Estimates for ideal, clean interfaces

With surrogate r²SCAN+rVV10, we obtain for orthorhombic Cr3C2 (100) deposited on Co2Si-type Ni2Ge (101) a work per unit area to separate the interface into two free surfaces of 4.07 J m⁻². With surrogate r²SCAN+rVV10, we obtain for the Nb (110)/MgTiO3 (0001) interface (remark: this method failed a lab check: a work of adhesion's change between two substrates) a reversible work per unit area to separate the interface into two free surfaces of 1.73 J m⁻². Calculations on I4/m Zr5Te4(110) on Amm2 KNbO3(010) with surrogate r²SCAN+rVV10 (remark: this method failed a lab check: work of separation) yield a work per unit area to separate the interface into two free surfaces of 0.97 J m⁻². With surrogate r²SCAN+rVV10, we obtain for cubic ScPt (111) deposited on rhombohedral Pt3Te4 (0001) a work per unit area to separate the interface into two free surfaces of 1.6 J m⁻². Calculations on cubic ScPt (110) deposited on pyrite-type PdSb2 (111) with surrogate r²SCAN+rVV10 yield a work per unit area to separate the interface into two free surfaces of 2.18 J m⁻². Calculations on the In (101)/Ta2B (101) interface with surrogate r²SCAN+rVV10 (remark: this method has passed no lab check, and failed one on pairs that react) yield a reversible work per unit area to separate the interface into two free surfaces of 2.77 J m⁻². With surrogate r²SCAN+rVV10, we obtain for Fm-3m Rb2SnCl6(100) on Pm-3m CsBr(110) a work per unit area to separate the interface into two free surfaces of 0.19 J m⁻². Calculations on cubic YPt3 (100) deposited on hexagonal HfB2 (10-11) with surrogate r²SCAN+rVV10 yield a work per unit area to separate the interface into two free surfaces of 4.58 J m⁻². With surrogate r²SCAN+rVV10, we obtain for tetragonal Ti4O5 (101) deposited on MAX-phase Zr2InN (10-10) a work per unit area to separate the interface into two free surfaces of 1.94 J m⁻². With surrogate r²SCAN+rVV10, we obtain for hexagonal YSi2 (10-11) deposited on tetragonal TaAs (101) a work per unit area to separate the interface into two free surfaces of 2.05 J m⁻². With surrogate r²SCAN+rVV10, we obtain for NaCl-type InTe (111) deposited on rhombohedral Th3N4 (0001) (remark: this method failed a lab check: work of separation) a work per unit area to separate the interface into two free surfaces of 0.68 J m⁻². Calculations on hexagonal ZrB2 (10-11) deposited on tetragonal Zr5Te4 (110) with surrogate r²SCAN+rVV10 yield a work per unit area to separate the interface into two free surfaces of 1.61 J m⁻². With surrogate r²SCAN+rVV10, we obtain for cubic Cu3NbSe4 (100) deposited on cubic NaBr (100) a work per unit area to separate the interface into two free surfaces of 0.51 J m⁻². With surrogate r²SCAN+rVV10, we obtain for tetragonal ZrH2 (101) deposited on NaCl-type TbAs (100) a work per unit area to separate the interface into two free surfaces of 1.56 J m⁻². With surrogate r²SCAN+rVV10, we obtain for cubic LaN (100) deposited on rhombohedral LaAlO3 (01-12) a work per unit area to separate the interface into two free surfaces of 1.33 J m⁻². With surrogate r²SCAN+rVV10, we obtain for CrB-type NiB (111) deposited on tetragonal Pt2Si (100) a work per unit area to separate the interface into two free surfaces of 2.81 J m⁻².